Learned estimates of DFT results for real and hypothetical materials (not simulated directly):

[ML-r2SCAN+rVV10] OsNa2Cl4F2 (space group I4/mmm, tetragonal): average electron effective mass = 21 m₀
[ML-DFT (r2SCAN)] VWGaB2 (space group Pmmn): ωp = 3.3 eV
[ML-r2SCAN+rVV10 with HSE06 band edges] orthorhombic CaB2O4 (101) on a cubic TlBr (110) substrate: VBO (film − the substrate) = -2.3 eV
[ML-r2SCAN+rVV10 with HSE06 band edges] I4/mmm Y2BiO2(101) on Pnnm RuP2(010) (remark: this method failed a lab check): ΦBn = 0.0 eV
[ML-r2SCAN with HSE06 band edges] CaSi on c-BN (110) (remark: this method failed a lab check): ΦBn = 1.8 eV
[ML-DFT-LDA] AlBe2Y2 (space group Immm, orthorhombic), (013) face: surface energy σ = 1.4 J m⁻²
[ML-r2SCAN+rVV10] Li(H2S)(SH) (space group C2/m): average electron effective mass = 0.6 m₀
[ML-hybrid DFT (HSE06)] NaCoPdO4 (space group Pmc21): optical dielectric constant = 6.5
[ML-DFT (r2SCAN)] Zr4PaGdO12 (space group C2/m, monoclinic): predicted E_gap = 3.5 eV
[ML-DFT (r2SCAN)] MoCrAcO6 (space group P312, trigonal), (11-21) face: valence band maximum below the vacuum level = 5.1 eV
[ML-r2SCAN with HSE06 band edges] Ni2In3 on Ga2AsSb(001) (remark: this method failed a lab check): ΦBn = 0.2 eV
[ML-r2SCAN+rVV10] V2Zn6O11 (space group P1, triclinic), (10-3) face: surface energy σ = 1.0 J m⁻²
[ML-r2SCAN+rVV10] Fm-3m Au(100) on P-4m2 Si3Ge(112) [diamond structure (110)] (remark: this method failed a lab check): work of separation = 2.5 J m⁻²
[ML-DFT (r2SCAN)] Hf2Y2N3 (space group R-3m, rhombohedral): ωp = 3.3 eV
[ML-r2SCAN+rVV10] LaHAt2 (space group P63/mmc, hexagonal): average electron effective mass = 1.3 m₀
[ML-DFT (r2SCAN)] Sc4Pt3Fe (space group P4/mmm, tetragonal), neutral vacancy on the Fe sublattice, Fe-rich: formation enthalpy = 0.2 eV